Machine-learning estimates, not calculations

ML-HSE06 gives a F_C substitution paired with an In atom occupying a Si site in zinc-blende SiC (remark: shallow levels aren't counted) a +1/0 thermodynamic level (from VBM) of 1.46 eV.